Estimates for ideal, clean interfaces

ML-r2SCAN+rVV10 gives Fm-3m VH2(110) on Cmcm VB(010) an ideal work of separation of 5.2 J m⁻².
ML-r2SCAN+rVV10 gives P4/mmm PdHg(111) on I-42d CuGaS2(101) (remark: this method failed a lab check: work of separation) an ideal work of separation of 1.2 J m⁻².